Estimates, from a fitted model

Columns: ML-estimated enthalpy of formation ΔH_f [eV/atom]; ML-estimated Debye characteristic temperature [K]; ML-estimated total thermal conductivity [W/(m K)]
F$_2$Ga: -2.61, 270, 3.68
Cu$_3$AuO$_2$ (space group I4$_1$32): -0.46, 160, 3.05
Mo$_5$B$_3$: -0.39, 590, 40.5
CdN$_2$Zr: -0.98, 430, 7.3
FeMn$_2$: -0.04, 440, 13.6
lanthanum monoxide (LaO): -3.13, 360, 42.8
MgH$_2$SeO$_5$: -1.51, 440, 2.73
Ge$_2$Co$_7$: -0.13, 380, 20.4
ZnAl$_{12}$S$_{19}$: -1.34, 470, 2.90
SnPd$_2$ (space group Pmma): -0.60, 220, 26.0
Ba$_3$MnN$_{19}$: 0.00, 260, 2.17
lead(IV) sulfide (PbS$_2$): -0.36, 210, 1.46
FeTl$_{13}$: 0.09, 86, 10.5
Sb3Pt: -0.41, 240, 5.4
Zr$_{2.86}$N$_{2.8}$O$_{1.2}$: -2.39, 550, 7.3
Tb$_2$Zn$_2$S$_2$O$_{11}$: -2.45, 410, 2.03
GaMoAs3: -0.31, 340, 4.68
C$_6$I$_4$S$_2$: 0.35, 150, 2.44
F$_6$Rb$_2$Sc: -3.40, 240, 1.78
NaSiNO: -1.97, 680, 7.2
RbFeS$_2$O$_8$: -1.77, 360, 3.20
Cs$_3$Fe$_2$Te$_3$H$_3$O$_{11}$: -1.43, 220, 0.99
VBiO$_3$ (space group Pnma): -1.96, 370, 2.33
Cr$_2$Sb: -0.03, 310, 9.6